Surrogate-model predictions

Within ML-estimated r²SCAN+rVV10, a film of body-centered cubic Ta(110) on tetragonal CdSnAs$_{2}$(110) (remark: this method failed a lab check: work of separation) is found to have an interfacial work of separation of 2.72 J m-2. Be(0001) on OsO2(101) (rutile structure) was studied in ML-estimated r²SCAN+rVV10 (remark: this method has passed no lab check, and failed one on pairs that react), where its interfacial work of separation equals 3.82 J m-2. a film of MgCu2-type YPt$_{2}$(110) on orthorhombic ScGe(001) was studied in ML-estimated r²SCAN+rVV10, where its interfacial work of separation equals 3.08 J m-2. Within ML-estimated r²SCAN+rVV10, P63/mcm Nb5N6(0001) on Fd-3m LaMg2(100) is found to have an interfacial work of separation of 2.79 J m-2. Within ML-estimated r²SCAN+rVV10, a film of face-centered cubic Pb(111) on tetragonal NbP(001) is found to have an interfacial work of separation of 2.55 J m-2. Within ML-estimated r²SCAN+rVV10, a film of tetragonal BaZrN$_{2}$(001) on B1 MgO(100) is found to have an interfacial work of separation of 0.69 J m-2. Within ML-estimated r²SCAN+rVV10, a film of tetragonal VNi$_{3}$(112) on tetragonal Hf$_{2}$Si(101) is found to have an interfacial work of separation of 4.35 J m-2. a film of hexagonal AlB$_{2}$(10-11) on cubic Mg$_{3}$P$_{2}$(110) was studied in ML-estimated r²SCAN+rVV10 (remark: this method failed a lab check: work of separation), where its interfacial work of separation equals 1.35 J m-2. a film of body-centered cubic V(110) on hexagonal ZrNi$_{3}$(10-10) was studied in ML-estimated r²SCAN+rVV10, where its interfacial work of separation equals 5.04 J m-2. Fm-3m Rh(111) on Im-3m W(110) was studied in ML-estimated r²SCAN+rVV10, where its interfacial work of separation equals 5.88 J m-2. Within ML-estimated r²SCAN+rVV10, Cmcm SrSn(001) on Cmcm ZrSi2(010) is found to have an interfacial work of separation of 1.64 J m-2. Cmcm Zr3AlN(001) on P6222 TaGe2(0001) was studied in ML-estimated r²SCAN+rVV10, where its interfacial work of separation equals 3.29 J m-2. a film of tetragonal Y$_{2}$BiO$_{2}$(001) on monoclinic Li$_{3}$TaO$_{4}$(001) was studied in ML-estimated r²SCAN+rVV10 (remark: this method failed a lab check: work of separation), where its interfacial work of separation equals 1.32 J m-2. Within ML-estimated r²SCAN+rVV10, a film of rutile-type RuO$_{2}$(100) on tetragonal NiF$_{2}$(100) (remark: this method failed a lab check: work of separation) is found to have an interfacial work of separation of 2.4 J m-2. Within ML-estimated r²SCAN+rVV10, a film of monoclinic HfTe$_{3}$(001) on face-centered cubic Al(100) is found to have an interfacial work of separation of 0.63 J m-2. a film of fcc Cu(111) on hexagonal MoSe$_{2}$(0001) was studied in ML-estimated r²SCAN+rVV10 (remark: this method failed a lab check: work of separation), where its interfacial work of separation equals 0.97 J m-2.